Estimated by a model fitted to DFT

[estimated r2SCAN+rVV10] cubic gallium nitride (111)A/rhombohedral NaScO2(0001): work of separation = 1.04 J/m²
[estimated r2SCAN+rVV10] rhombohedral NaScO2(10-14)/hexagonal beryllium oxide (11-20): work of separation = 1.79 J/m²
[estimated r2SCAN+rVV10] hexagonal hafnium(10-11)/cubic rhodium(111): work of separation = 5.58 J/m²
[estimated r2SCAN+rVV10] orthorhombic iridium monosilicide (010)/hexagonal niobium nitride (10-11): work of separation = 3.84 J/m²
[estimated r2SCAN+rVV10] P21/c Pd7Se2(001) on Pa-3 PdAs2(100): work of separation = 2.03 J/m²
[estimated r2SCAN+rVV10] tetragonal Nb5Se4(100)/cubic FeCo(110): work of separation = 1.83 J/m²
[estimated r2SCAN+rVV10] cubic iridium(110)/rhombohedral Bi4Se3(0001): work of separation = 2.32 J/m²
[estimated r2SCAN+rVV10] cubic copper(110)/orthorhombic neodymium gallate (001) (remark: this method failed a lab check: work of separation): work of separation = 1.37 J/m²
[estimated r2SCAN+rVV10] Im-3m Na(100) on R-3m Y2C(10-14): work of separation = 0.67 J/m²
[estimated r2SCAN+rVV10] cubic PrPt2(100)/cubic trinickel silicide (100): work of separation = 3.7 J/m²
[estimated r2SCAN+rVV10] monoclinic molybdenum dioxide (10-1)/rhombohedral ZnPdF6(01-12) (remark: this method failed a lab check: work of separation): work of separation = 1.43 J/m²
[estimated r2SCAN+rVV10] calcium(001) in contact with osmium diboride (110) (ruthenium diboride structure) (remark: this method has passed no lab check, and failed one on pairs that react): work of separation = 2.53 J/m²
[estimated r2SCAN+rVV10] trigonal Zr5Te6(10-11)/rhombohedral PdCoO2(01-12): work of separation = 1.53 J/m²
[estimated r2SCAN+rVV10] tetragonal Mo3B2(201)/tetragonal chromium dioxide (110): work of separation = 2.66 J/m²
[estimated r2SCAN+rVV10] tetragonal tantalum arsenide (001)/cubic hafnium carbide (100): work of separation = 2.77 J/m²
[estimated r2SCAN+rVV10] cubic LaZn(110)/orthorhombic CsS(010) (remark: this method failed a lab check: work of separation): work of separation = 1.14 J/m²
[estimated r2SCAN+rVV10] orthorhombic Pd3S(110)/orthorhombic silver metasilicate (011) (remark: this method failed a lab check: work of separation): work of separation = 1.8 J/m²
[estimated r2SCAN+rVV10] cubic barium fluoride (110)/trigonal CuScS2(11-20): work of separation = 0.94 J/m²
[estimated r2SCAN+rVV10] tetragonal zinc indium selenide (100)/tetragonal AlInP2(100) [zincblende (110)]: work of separation = 0.73 J/m²
[estimated r2SCAN+rVV10] cubic aluminum(111)/orthorhombic Cu2SnTe3(101): work of separation = 1.1 J/m²
[estimated r2SCAN+rVV10] rhombohedral tellurium trioxide (01-12)/monoclinic niobium pentoxide (111): work of separation = 1.16 J/m²
[estimated r2SCAN+rVV10] orthorhombic Pd3S(001)/cubic cadmium selenide (110) (remark: this method failed a lab check: work of separation): work of separation = 1.26 J/m²
[estimated r2SCAN+rVV10] Bi(0001) on B-ended TiB2(0001) (aluminium diboride structure) (remark: this method has passed no lab check, and failed one on pairs that react): work of separation = 1.44 J/m²
[estimated r2SCAN+rVV10] Pm-3m ScPd3(110) on P31c Si3N4(10-10) (remark: this method failed a lab check: work of separation): work of separation = 3.12 J/m²